Machine-learning estimates for known or invented materials (not first-principles results):

compound; symmetry; functional; remark; result
amorphous Ge22In21Ag5Se52; -; ML-r²SCAN with HSE06's shift; "a learned potential made the glass; this method failed a lab check"; estimated Tauc gap 0.83 eV
In3SbS6; No. 2; ML-DD-r²SCANH with spin-orbit coupling; -; estimated band gap 2.32 eV
KCuHfSe2S; Cmcm; ML-DFT-r2SCAN; -; hole mass 0.54 m_e
interface of SrHf0.5Ti0.5O3 with AgNb0.75Sb0.25O3 on SrZr0.5Ti0.5O3(001); -; an ML model of a dielectric-dependent hybrid with spin–orbit coupling; this method failed a lab check; electron barrier from the first layer into the second -1.40 eV
Lu2Si4GeN6(010) surface; No. 14; ML-DFT-r2SCAN; -; ionization energy 4.19 eV
fluorite CaF2(110)/α-GaGeTe(0001) heterostructure; -; ML-r²SCAN+rVV10 with HSE06 band edges; -; valence offset (film less substrate) -4.25 eV
WTa on an a-SiO2 substrate; -; ML-DFT-r2SCAN; "a learned potential made the glass; this method failed a lab check"; effective work function 4.08 eV
Al8Ga4As9P3; No. 2; ML-DFT-r2SCAN; -; mean lattice thermal conductivity with one isotope of each element at 300 K by the Boltzmann equation in r2SCAN 29.4 W/(m K)